# Surrogate-model predictions for materials that may not exist (not calculations)

YSc2O4 (Immm) was studied in ML-r2SCAN, where its universal anisotropy index equals 0.207.
Sc2Cu3Ge2 (R3m) was studied in ML-r2SCAN, where its universal anisotropy index equals 0.62.
Within ML-r2SCAN, CaY8Sc7Ag16 (P63/mmc) is found to have a universal anisotropy index of 0.170.
Within ML-r2SCAN, SrCoGe (C2/m) is found to have a universal anisotropy index of 1.73.
Within ML-r2SCAN, NbNiPd7Au6 (P-3m1) is found to have a universal anisotropy index of 0.89.
Within ML-r2SCAN+U, Sr6FeSn2O12 (C2/m) is found to have a universal anisotropy index of 0.099.
Within ML-r2SCAN, Ca4Ga2Ir2Rh3 (Amm2) is found to have a universal anisotropy index of 0.45.
Within ML-r2SCAN, LiV3Co4Sb4 (I-42m) is found to have a universal anisotropy index of 0.055.
Y4MgAl3 (P4/mmm) was studied in ML-r2SCAN, where its universal anisotropy index equals 2.69.
Within ML-r2SCAN, Ti8In4ZnN3 (P-3m1) is found to have a universal anisotropy index of 0.083.
Within ML-r2SCAN, LaCaAu2Ga2 (P-3m1) is found to have a universal anisotropy index of 0.54.
Ru3NbO7 (C2221) was studied in ML-r2SCAN, where its universal anisotropy index equals 0.96.
Ir2OF3 (Imma) was studied in ML-r2SCAN+U, where its universal anisotropy index equals 5.8.
Mn3Sn (Pm-3n) was studied in ML-r2SCAN, where its universal anisotropy index equals 0.143.
C6H6ZnN8O4 (C2/c) was studied in ML-r2SCAN+rVV10, where its universal anisotropy index equals 4.9.
Rb2TaO2F3 (Pnma) was studied in ML-r2SCAN, where its universal anisotropy index equals 1.02.